crystal & symmetry & system & functional & remark & result \\
\hline
Nb3As2Te5 & I-43m & F on Te's site & ML-r2SCAN with HSE06 band edges & further charges may be stable & charge-state transition level (1+/0) referenced to the VBM 0.6 eV \\
bilayer HfNI (space group 59) & - & - & ML-r2SCAN+rVV10 & this method failed a lab check & work of separation W_sep 0.28 J m⁻² \\
amorphous Hf69Al31 oxynitride with 43% N & - & - & ML-DFT-r2SCAN & a learned potential made the glass & ε(0) 20 \\
Ba4Zr3SiN8 & P4mm, tetragonal & - & ML-DFT-HSE06 & - & predicted band-gap energy 1.9 eV \\
MgRhCuIn & F-43m, cubic & neutral V_{Mg} defect, Mg-rich growth conditions & ML-DFT-r2SCAN & - & energy of formation 1.3 eV \\
V4MoCr3 & Pmmm, orthorhombic & neutral Va_{Cr} defect, Cr-rich growth conditions & ML-DFT-r2SCAN & - & energy of formation 2.7 eV \\
CdTe & F-43m, cubic & As_{Te} defect & ML-DFT-HSE06 & further charges may be stable & charge-state transition level (0/1−) referenced to the VBM 0.3 eV \\
C12H8Cl2N2O4S & P-1, triclinic & - & ML-r2SCAN+rVV10 & - & hole mass 8 mₑ \\
As2S7 & Imm2 & - & ML-r2SCAN+rVV10 & - & electron band mass 1.0 mₑ \\
melt-quenched amorphous Zn0.61Si0.14Al0.13Sn0.12O1.32 & - & - & ML-DFT-r2SCAN & a learned potential made the glass & ε(0) 11 \\
Ca3Ag2Pd16W6 & P1, triclinic & - & ML-r2SCAN, quasi-harmonic to first order & - & average linear CTE at 300 K (r2SCAN) 11 ppm/K \\
crystalline Zr3HfN4/a-Al2O3 interface, with 7 O/nm² at the interface & - & - & ML-DFT-r2SCAN & a learned potential made the glass; this method failed a lab check & effective work function of the metal on the dielectric 4.8 eV \\